Properties predicted by machine learning.

When amorphous titanium zirconium niobium oxide (Zr/(Ti+Zr+Nb) = 0.31, Nb/(Ti+Zr+Nb) = 0.18) is calculated with ML-DFT (r2SCAN) (remark: a learned potential made the glass), the static dielectric constant ε0 is 27.1.
We ran ML-DFT (r2SCAN) on magnesium in contact with InAlAs₂(110) and found that its interfacial energy σ is -0.29 J/m2.
When β-Al1.5Ga0.5O3/β-Al1.25In0.25Ga0.5O3 on β-AlGaO3(−201) is calculated with an ML model of a dielectric-dependent hybrid with spin–orbit coupling (remark: this method failed a lab check), the barrier height for holes going from β-Al₁.₅Ga₀.₅O₃ to β-Al₁.₂₅In₀.₂₅Ga₀.₅O₃ is -0.35 eV.
We ran ML-r²SCAN+rVV10 on a-Ge–As–Te (26 at.% Ge, 70 at.% As and 4 at.% Te) (remark: a learned potential made the glass) and found that its material density is 4.95 g/cc.
We ran ML-r²SCAN with HSE06's shift on a-Ge-Si-O (cation ratio Ge:Si = 90:10) (remark: a learned potential made the glass; this method failed a lab check) and found that its predicted optical band gap (Tauc) is 5.03 eV.
When monoclinic Sc₃AsSe₆ (C2/c) is calculated with ML-hybrid DFT (HSE06), the E_f is -1.45 eV per atom.
When Na2Cd3Si3Au4S12 (P212121) is calculated with ML-DFT (r2SCAN) (remark: without LO-TO splitting), the top zone-centre optical mode is 558 cm⁻¹.
We ran ML-r²SCAN+rVV10 on bilayer GaGeTe (remark: this method failed a lab check) and found that its W_sep is 0.251 J/m2.